A fitted model's guesses for known or invented materials:

Crystal & Symmetry & Case & Functional & Remark & Result \\
\hline
Mo3 O23 Se2 Sr10 & P2$_{1}$/c, No. 14 & (010) surface, from the bulk band edges & ML-r²SCAN & - & ionization energy 4.8 eV \\
Ba3 F4 I4 K1 Sb3 Zn3 & P$\bar{1}$, No. 2 & - & ML-r2SCAN+rVV10 & - & hole mass 0.7 m_e \\
Cu$_{3}$PSe$_{4}$(110)/Cu$_{3}$NbSe$_{4}$(110) heterojunction & - & - & ML-r2SCAN+rVV10 with HSE06 band edges & - & valence offset (film less substrate) 0.3 eV \\
ML WS$_{2}$/Ti$_{2}$CCl$_{2}$ interface & - & - & ML-r2SCAN+rVV10 with HSE06 band edges & this method failed a lab check & electron barrier 0.9 eV \\
Fe1 Li1 N2 Sr2 & P4$_{2}$/mmc, No. 131 & (001) surface & ML-r²SCAN & - & surface energy 0.9 J/m² \\
amorphous 48.1Ta$_{2}$O$_{5}$–40ZrO$_{2}$–11.9TeO$_{2}$ (mol%) & - & - & ML-r²SCAN & a learned potential made the glass & static dielectric constant 20 \\
amorphous 34.3Al$_{2}$O$_{3}$–51.4GeO$_{2}$–8.6P$_{2}$O$_{5}$–5.7ZnO (mol%) & - & - & ML-r²SCAN & a learned potential made the glass & static dielectric constant 7.3 \\
KTlCoH4 & P21/m & - & ML-r2SCAN+U+rVV10 & - & electron effective mass 1.1 electron masses \\